Compound & Space group & Case & Functional & Remark & Result \\
\hline
Mg3InFe3Rh & P4/mmm & - & ML-r2SCAN+rVV10 & - & incompressibility 88 GPa \\
Pb (111)/monolayer GaTe contact & - & - & ML-r2SCAN+rVV10 with HSE06 band edges & this method failed a lab check & Schottky barrier height for electrons 0.44 eV \\
ReAlGe & P4/nmm, no. 129 & calculated at 300 K & ML-r²SCAN & - & κL (isotopically pure) 19.5 W m-1 K-1 \\
amorphous Si16Nb6Se78 & - & - & ML-r2SCAN with HSE06's shift & a learned potential made the glass; this method failed a lab check & predicted Tauc bandgap Eg 1.57 eV \\
Pt (111) in contact with TaN-ended TaN (0001) (ε-TaN type) & - & - & ML-r2SCAN+rVV10 & this method failed a lab check & interfacial cleavage energy 2.56 J m-2 \\
Cr6RuCu5 & P2/m, no. 10 & - & ML-r²SCAN & - & enthalpy of formation 0.13 eV per atom \\
Sb (0001) in contact with B-ended CuAl2-structured Mo2B (001) & - & - & ML-r2SCAN+rVV10 & this method failed a lab check & interfacial cleavage energy 1.21 J m-2 \\
RbAg2PSe4 & P3121, no. 152 & - & ML-HSE06 & - & predicted VBM–CBM gap 1.89 eV \\